* orthorhombic Pb₂InGaTe₅ (Pna2₁): ML-r2SCAN+rVV10 predicted bandgap energy 1.09 eV